Estimated by a model fitted to DFT

With surrogate HSE06, we obtain for Fe(i) in the +3 charge state in zinc-blende GaAs a hopping barrier for long-range diffusion of 0.92 eV.
Calculations on interstitially diffusing Cr with charge +3 in SiC (3C) with surrogate r2SCAN yield a migration enthalpy of 3.31 eV.
With ML-predicted r2SCAN, we obtain for vacancy-mediated Nb_Be (V_Be partner) [+1] in BeO (wurtzite) a rate-limiting migration barrier of 2.66 eV.
Calculations on the F_O–V_O complex [+1] in tetragonal SrTiO3 with ML-r2SCAN yield a hopping barrier for long-range diffusion of 1.68 eV.
Calculations on Ni interstitial in the +2 charge state in GaP (zinc-blende) with estimated r2SCAN yield a kinetic barrier to long-range diffusion of 0.85 eV.
Calculations on Sb migration by the interstitial mechanism in MgO in Fm-3m (rock-salt, charge +1) with ML-HSE06 yield a migration enthalpy of 0.8 eV.
With ML-predicted r2SCAN, we obtain for Y_Ti bound to a nearest-neighbour Ti vacancy carrying total charge -5 in TiO2 (rutile) a kinetic barrier to long-range diffusion of 2.01 eV.